{"compound": "AlPuSe₅", "space_group": "C222₁", "method": "ML-HSE06+D3", "largest local moment [μ_B]": 4.8}